formula	theory	density [g cm⁻³]
melt-quenched amorphous SiAlTaOxNy (Si:Al:Ta = 61:32:7, O:N = 63:37)	an ML model of a learned potential	3.2
amorphous Si50Ta23Ti13Al14 oxide	an ML model of a learned potential	3.5
amorphous Y48Sb39La13 oxynitride with 33% N	an ML model of a learned potential	5.2
amorphous Sb22Se53Te25	an ML model of a learned potential	5.3